To the reader: each result here is what a machine-learned model estimates the named functional would give, not a calculation or measurement. Some random noise has been added.

The value we adopt for the ML-predicted HSE06 binding energy (positive if they attract) (between neutral defects) of a vacancy of N next to Mn on Ga's site in wurtzite GaN (P63mc) is 0.8 eV.
With exchange and correlation described by ML-predicted HSE06, the binding energy E_b (neutral defects, positive = bound) for interstitial Ag next to interstitial Mn in zinc-blende SiGe (F-43m, an ordered alloy) is 0.54 eV.
The table lists the ML-predicted r2SCAN minimum segregation energy (interface minus semiconductor interior, at the most favourable site) for a single Ge atom replacing Si in the interfacial region of Ga/Si(100) (remark: an idealized interface) as about -0.2 eV.
ML-predicted HSE06 | a single O interstitial bound to a single PV defect in diamond-cubic germanium (No. 227) (remark: all defects neutral) | binding energy of the added interstitial | about 1.8 eV
Property: work of separation (relaxed separated slabs minus the joined interface, per unit area, with the impurity on its preferred side); system: Sb(0001) bonded to TiSi2(111) (C54 type) with 6.2e14 atoms/cm² of O in between (remark: this method has passed no lab check, and failed one on pairs that react); ML-predicted r2SCAN+rVV10 value: 0.4 J m⁻².
The ML-predicted r2SCAN result for the segregation energy (best interface site versus semiconductor bulk, negative values favour pile-up) of Pd at an interstitial site where ScPd2Ga meets Ge(100) (remark: an idealized interface) is -2.21 eV.
